crystal	functional	remark	work per unit area to separate the interface into two free surfaces [J/m^2]
orthorhombic Mo₂C(101)/tetragonal Y₂BiO₂(001) stack, coincidence cell 2	ML-r2SCAN+rVV10	this method failed a lab check	2.88